About these data: all values are estimated by a machine-learned model of the named method and are neither calculated nor measured. Some random noise has been added.

For the Tl(0001)/TaN-ended Ta2N(11-21) (ε-Fe2N structure) stack with N impurities at 4.9e14 cm⁻² between the layers (remark: this method has passed no lab check, and failed one on pairs that react), the relaxed film-substrate work of separation at the ML-predicted r2SCAN+rVV10 level of theory is 0.6 J/m2.
For the interfacial work of separation for a film of Nb(110) on SrO-ended SrTiO3(001) (cubic perovskite structure) with 8.6e14 atoms/cm² of S at the interface (remark: this method failed a lab check: a work of adhesion's change between two substrates), the ML-predicted r2SCAN+rVV10 value is about 0.6 J/m².
Method: ML-predicted r2SCAN; property: interfacial segregation energy (energy at the preferred interface site, taking the semiconductor interior as zero); structure: Cd on Ge(001) with the Nb_i defect at the interface (remark: an idealized interface); value: -2.0 eV.
This section concerns As on the Ge sublattice at the interface between CaAg and Ge(001) (remark: an idealized interface), whose interface segregation energy (referenced to the dopant inside the semiconductor, negative if the best interface site attracts it) in ML-predicted r2SCAN is -1.87 eV.
